non-crystalline silicon-carbon-nitrogen-hydrogen (32 at.% Si, 37 at.% C, 20 at.% N and 11 at.% H, density 2.864 g/cm³) was studied in ML-r2SCAN+rVV10 (remark: a learned potential made the glass), where its energy of formation from the elements equals -0.16 eV per atom.
Within ML-r2SCAN+rVV10, non-crystalline Bi0.73Sr0.21P0.06O1.45 (remark: a learned potential made the glass) is found to have an energy of formation from the elements of -1.72 eV per atom.
Within ML-r2SCAN+rVV10, non-crystalline Si0.48Na0.32Ti0.2O1.52 (remark: a learned potential made the glass) is found to have an energy of formation from the elements of -2.90 eV per atom.
Within ML-DFT (r2SCAN), a-Co0.64Mo0.07P0.29 (remark: a learned potential made the glass) is found to have an energy of formation from the elements of -0.21 eV per atom.